{"formula": "trigonal SiO2(10-11) covered by HfTe2(0001), fit 2", "xc": "ML-r2SCAN+rVV10", "interfacial dipole shift [eV]": -1.8}